{"formula": "amorphous Mn79Al21 oxide", "xc": "ML-DFT-r2SCAN", "remark": "a learned potential made the glass", "static dielectric constant ε_0": 11.1}
{"formula": "a-Hf21.2Nb6.6Al5.3O66.9", "xc": "ML-DFT-r2SCAN", "remark": "a learned potential made the glass", "static dielectric constant ε_0": 18.5}
{"formula": "a-Sn15.5In11.3Ge8.5O64.8", "xc": "ML-DFT-r2SCAN", "remark": "a learned potential made the glass", "static dielectric constant ε_0": 13.8}
{"formula": "a-Ba19.4Sr19.4Hf7.4O53.7", "xc": "ML-DFT-r2SCAN", "remark": "a learned potential made the glass", "static dielectric constant ε_0": 15.7}
{"formula": "amorphous Si42Hf36Al22 oxide", "xc": "ML-DFT-r2SCAN", "remark": "a learned potential made the glass", "static dielectric constant ε_0": 8.7}
{"formula": "a-(In2O3)0.61(Ga2O3)0.22(Bi2O3)0.17", "xc": "ML-DFT-r2SCAN", "remark": "a learned potential made the glass", "static dielectric constant ε_0": 17.4}
{"formula": "a-Ca28.6B19.9O37.6N13.9", "xc": "ML-DFT-r2SCAN", "remark": "a learned potential made the glass", "static dielectric constant ε_0": 11.3}
{"formula": "a-SiC0.136 (density 2.512 g/cm³)", "xc": "ML-DFT-r2SCAN", "remark": "a learned potential made the glass", "static dielectric constant ε_0": 18.5}
{"formula": "a-GeTeS (atomic ratio Ge:Te:S = 51:17:32)", "xc": "ML-DFT-r2SCAN", "remark": "a learned potential made the glass", "static dielectric constant ε_0": 23.2}
{"formula": "a-Hf20.3Ti13O66.7", "xc": "ML-DFT-r2SCAN", "remark": "a learned potential made the glass", "static dielectric constant ε_0": 22.5}
{"formula": "amorphous Al64Fe36 oxide", "xc": "ML-DFT-r2SCAN", "remark": "a learned potential made the glass", "static dielectric constant ε_0": 10.8}
{"formula": "a-Ta14.7Si6.9Al5.9Lu5.2O67.3", "xc": "ML-DFT-r2SCAN", "remark": "a learned potential made the glass", "static dielectric constant ε_0": 11.4}